Machine-learning estimates for real and hypothetical materials (not simulated directly):

crystal	symmetry	case	method	γ_surf [J/m2]
Ba4Ti4Sn19	No. 217	(211) facet	ML-DFT (r2SCAN)	0.63
Sc3AgAl3Ge2	P-62m	(10-10) surface	ML-DFT (r2SCAN)	1.18
MnSn	No. 62	(001) facet	ML-DFT (r2SCAN)	0.74
Cd6SiSe4S4	No. 111	(112) facet	ML-r2SCAN+rVV10	0.56